Surrogate-model predictions

silicon, complex of tellurium at a silicon site and an iron atom at an interstitial site by ML-estimated HSE06 → binding energy at E_F = the conduction band's bottom 0.43 eV
4H-SiC [P63mc], interstitial Be atom as a nearest neighbour of F occupying one C site by estimated HSE06 → binding energy (positive if they attract) (F_C(+1) + Be_i(+1) → F_C–Be_i(+2)) 1.18 eV
zinc-blende CdTe, Sr_Cd-Co_i pair by ML-estimated HSE06 → binding energy (positive if they attract) (Fermi level at mid-gap) 0.11 eV
zinc-blende InP, substitutional lanthanum on the indium sublattice next to tellurium replacing a phosphorus atom by estimated HSE06 → pair binding energy at total charge +1 -0.01 eV
wurtzite GaN, single Cd atom replacing Ga paired with Nb at a site normally held by Ga at nearest-neighbour distance by surrogate HSE06 → pair binding energy at total charge +1 1.13 eV
B1 MgO, tin in place of one magnesium atom beside carbon at an oxygen site by ML-predicted HSE06 → binding energy (positive if they attract) (between neutral defects) 5 eV
bulk 2H-WSe2, substitutional In on the W sublattice next to Nb substituting for W by ML-HSE06 → reaction energy gain for In_W(0) + Nb_W(-1) → In_W–Nb_W(-1) 0.01 eV
rutile GeO2, B on Ge's site next to interstitial Cr by ML-estimated HSE06 → binding energy evaluated at the valence band's top 1.84 eV
rhombohedral perovskite LaAlO3, complex of the Na-on-La substitution and P on the La sublattice at nearest-neighbour separation by estimated HSE06 → energy released by the reaction Na_La(0) + P_La(+2) → Na_La–P_La(+2) 0.81 eV
β-Ga2O3 [C2/m], C on O's site next to Re on Ga's site by estimated HSE06 → binding energy in the neutral charge state 1.66 eV
HfZrO4 [Pc], V_Hf vacancy beside a Cd_Hf substitution, an ordered alloy by estimated HSE06 → complex binding energy for total charge -1 0.94 eV
HfO2 [Pca21], Na substituting for Hf directly beside a single Li interstitial by estimated HSE06 → neutral complex dissociation energy 5.39 eV